These calculated values have been blurred a little, so none is exact

Q: What does approximate HSE06 give for the F_O-In_Hf pair in monoclinic HfO2 in P21/c?
A: The CBM-referenced depth of ε(0/-2) is 0.75 eV.

Task: estimate the approximate HSE06 result for C on the O sublattice immediately neighbouring one Y atom in place of a host Al atom in α-Al2O3 (remark: the host may rearrange around C_O–Y_Al(+2)).
Answer: +3/+2 level below the conduction band minimum 5.94 eV